Estimates, from a fitted model

Each compound, then its ML-estimated bandgap [eV]
K2NaVCl6: 2.56
Cd0.53Hg0.47Se: 0.71
Rb3V3(BiO6)2: 2.57
Rb3Ta2Se11O: 1.69
NaNbS2O7: 3.52
MgBr1.75F0.25: 6.30
Mg2C0.1Si0.9: 0.83
KRbSnSe3: 2.17
Nd2O2.2S0.8: 4.26
Cu2Zn0.4Cd0.6SnS4: 1.38
CsNaCaI3Cl: 5.36
Ti0.9Er0.1IrSb: 1.61
Al1.95Sc0.05CdO4: 4.76
Na2Hg3Se4: 1.47
C0.3Ge2.7N4: 3.47
K2Pd0.95Co0.05Br4: 1.72